Learned estimates of DFT results for materials that may not exist (not simulated directly).

Q: What does ML-r2SCAN+U give for a Sn3V2Mn6O13(110) slab (No. 15)?
A: The surface energy is 0.7 J/m2.

Q: What does ML-r2SCAN give for a CuPd2La3(102) slab (No. 62)?
A: The surface energy is 0.9 J/m2.

Q: What does ML-r2SCAN give for an Ag2TaMn3(113) slab (No. 42)?
A: The surface energy is 1.6 J/m2.

Task: estimate the ML-r2SCAN result for a Rh2Ba2O7(001) slab (No. 6).
Answer: surface energy 0.6 J/m2

Q: What does ML-r2SCAN give for the (213) surface of Si5B2P (I4/mcm)?
A: The surface energy is 1.5 J/m2.

Task: estimate the ML-r2SCAN+rVV10 result for a Ga4BeLiAs5(102) slab (No. 82).
Answer: surface energy 0.8 J/m2

Q: What does ML-r2SCAN give for a PbC(010) slab (No. 62)?
A: The surface energy is 0.2 J/m2.

Q: What does ML-r2SCAN give for the (001) surface of BaFe2Si2 (I4/mmm)?
A: The surface energy is 0.9 J/m2.

Q: What does ML-r2SCAN give for a MnCu3BaN3(21-30) slab (No. 187)?
A: The surface energy is 0.8 J/m2.

Q: What does ML-r2SCAN+rVV10 give for a GaHf2(101) slab (No. 62)?
A: The surface energy is 2.1 J/m2.

Task: estimate the ML-r2SCAN+rVV10 result for an AlInNa2Te4(100) slab (No. 82).
Answer: surface energy 0.4 J/m2

Q: What does ML-PBEsol give for the (11-20) surface of Zr5U9Ti3N23 (P63mc)?
A: The surface energy is 1.8 J/m2.

Q: What does ML-r2SCAN+rVV10 give for an AcCsTe2(10-14) slab (No. 194)?
A: The surface energy is 0.4 J/m2.

Task: estimate the ML-r2SCAN result for a Th5CaO11(100) slab (No. 14).
Answer: surface energy 1.0 J/m2

Q: What does ML-r2SCAN give for a RuNiHf2(100) slab (No. 225)?
A: The surface energy is 2.4 J/m2.

Q: What does ML-r2SCAN give for a PdCoV(110) slab (No. 107)?
A: The surface energy is 2.0 J/m2.

Task: estimate the ML-r2SCAN result for a Ga2Nb4C(100) slab (No. 55).
Answer: surface energy 2.5 J/m2

Task: estimate the ML-r2SCAN result for a SnCo6Y12(100) slab (No. 204).
Answer: surface energy 1.2 J/m2

Task: estimate the ML-r2SCAN result for a WPt5Ga2Cr8Y(201) slab (No. 115).
Answer: surface energy 1.9 J/m2

Task: estimate the ML-r2SCAN+rVV10 result for a Sn2In18Hf3Te9S12(110) slab (No. 221).
Answer: surface energy 0.4 J/m2

Q: What does ML-r2SCAN give for the (001) surface of BaBeH2F2 (Pnma)?
A: The surface energy is 0.4 J/m2.

Q: What does ML-r2SCAN give for a Cd4Te7Se(10-11) slab (No. 146)?
A: The surface energy is 0.2 J/m2.

Task: estimate the ML-r2SCAN result for an In5SrBa4(102) slab (No. 123).
Answer: surface energy 0.5 J/m2

Task: estimate the ML-r2SCAN result for a PtIr3B3(21-31) slab (No. 148).
Answer: surface energy 1.9 J/m2

Q: What does ML-r2SCAN give for an AgFr2F6(100) slab (No. 139)?
A: The surface energy is 0.1 J/m2.

Q: What does ML-r2SCAN give for a Cu3Ti5O7(100) slab (No. 215)?
A: The surface energy is 0.9 J/m2.

Q: What does ML-r2SCAN give for the (001) surface of SrBi2O4 (C2/m)?
A: The surface energy is 0.2 J/m2.

Q: What does ML-r2SCAN give for an AlSb(101) slab (No. 136)?
A: The surface energy is 0.5 J/m2.

Q: What does ML-r2SCAN give for a Ti5CaSr2Ba2O15(120) slab (No. 38)?
A: The surface energy is 1.2 J/m2.

Task: estimate the ML-r2SCAN result for the (110) surface of Sr2Ag3GaGe4 (P-4m2).
Answer: surface energy 0.8 J/m2

Task: estimate the ML-r2SCAN result for a Bi3Se(021) slab (No. 63).
Answer: surface energy 0.2 J/m2

Q: What does ML-r2SCAN+rVV10 give for an OH(10-1) slab (No. 15)?
A: The surface energy is 0.8 J/m2.